ML estimates for materials that may not exist (not calculations).

With ML-r²SCAN+rVV10, we obtain for PdRhSb4 [P2/m] a ν of 0.304. With ML-r²SCAN+rVV10, we obtain for PtCu [R-3m] a ν of 0.334. Calculations on CaSr4Al9 [R-3m] with ML-r2SCAN yield a ν of 0.207. Calculations on RbBa3La2Zn6Si6 [P2221] with ML-r2SCAN yield a ν of 0.221. Calculations on Ti8Al2CoPdC4 [Immm] with ML-r2SCAN yield a ν of 0.238. Calculations on Zr8Zn15CoAg2Sn2 [P-62m] with ML-r2SCAN yield a ν of 0.297. Calculations on Dy2AmNiH7 [Pm-3m] with ML-r2SCAN yield a ν of 0.254. With ML-r²SCAN+rVV10, we obtain for C6H12O14Ir2Zn [P-1] a ν of 0.290. Calculations on RbNaNbOF5 [P63/mmc] with ML-r2SCAN yield a ν of 0.301. Calculations on Ca2AuZn8 [P4/mmm] with ML-r2SCAN yield a ν of 0.334. With ML-r2SCAN, we obtain for Ca2Pt4CuAl3 [P-4m2] a ν of 0.361. Calculations on Sm2Sc17N3 [R-3m] with ML-r2SCAN yield a ν of 0.266. With ML-r2SCAN, we obtain for YAu2 [P6/mmm] a ν of 0.388. With ML-r2SCAN, we obtain for Cu5Ni3GePd3 [Cmmm] a ν of 0.356. With ML-r2SCAN, we obtain for Ti2Zn6SiGe3N12 [Pnma] a ν of 0.303. Calculations on MgMn3CrO8 [Cm] with ML-r²SCAN+U yield a ν of 0.299. With ML-r2SCAN, we obtain for Zr6Cu3Si2Mo3Os4 [I4mm] a ν of 0.298. With ML-r2SCAN, we obtain for GeO [P63/m] a ν of 0.197. With ML-r²SCAN+U, we obtain for Cs2V2InAg3F12 [P-1] a ν of 0.333. With ML-r2SCAN, we obtain for Ni7Al3 [Cm] a ν of 0.305. With ML-r2SCAN, we obtain for CaPtBi4 [Fm-3m] a ν of 0.420. Calculations on Ba5Ga2N4 [F-43m] with ML-r2SCAN yield a ν of 0.308. Calculations on Mn2F7 [P-1] with ML-r²SCAN+U+rVV10 yield a ν of 0.239. With ML-r2SCAN, we obtain for ScZr5Be2B10 [R-3] a ν of 0.139.